Estimates for ideal, clean interfaces

Zr5Al3C(0001) on top of bismuth selenide (0001) / surrogate r2SCAN+rVV10 (remark: this method failed a lab check: work of separation) / work of separation (WoS): 2.4 J/m2
R-3c LaAlO3(01-12) on Fm-3m HoN(100) / surrogate r2SCAN+rVV10 / work of separation (WoS): 1.1 J/m2
hexagonal silicon nitride (10-10) on top of ScAuSn(110) / surrogate r2SCAN+rVV10 / work of separation (WoS): 2.2 J/m2
ditungsten carbide (101) on top of lutetium orthovanadate (100) / surrogate r2SCAN+rVV10 (remark: this method failed a lab check: work of separation) / work of separation (WoS): 1.8 J/m2
rhodium silicide (100) on top of AuSn(10-11) / surrogate r2SCAN+rVV10 / work of separation (WoS): 1.8 J/m2
niobium(111) on top of PtSb(10-11) / surrogate r2SCAN+rVV10 / work of separation (WoS): 4.2 J/m2
Fd-3m HfW2(110) on R-3m SrSn2As2(0001) / surrogate r2SCAN+rVV10 / work of separation (WoS): 2.5 J/m2
silicon ditelluride (0001) on top of boron arsenide (111)A / surrogate r2SCAN+rVV10 (remark: this method failed a lab check: work of separation) / work of separation (WoS): 1.2 J/m2